Values estimated by a neural network for materials that may not exist.

With ML-r2SCAN with hybrid band edges, we obtain for an a-Si0.9Hf0.1O2/MoS2 monolayer gate stack (remark: a learned potential made the glass; this method failed a lab check) a band offset CBM(insulator) − CBM(semiconductor) of 3.13 eV.
Calculations on an a-Sc0.8Er0.2O1.5/GaN gate stack with ML-r2SCAN with hybrid band edges (remark: a learned potential made the glass; this method failed a lab check; 4f levels left out) yield a band offset CBM(insulator) − CBM(semiconductor) of 1.64 eV.
With ML-r2SCAN with hybrid band edges, we obtain for an a-GeSiO4/WS2 monolayer gate stack (remark: a learned potential made the glass; this method failed a lab check) a band offset CBM(insulator) − CBM(semiconductor) of 1.46 eV.
Calculations on amorphous La0.7B0.3O1.5 on InGaAs2 with ML-r2SCAN with hybrid band edges (remark: a learned potential made the glass; this method failed a lab check) yield a band offset CBM(insulator) − CBM(semiconductor) of 3.16 eV.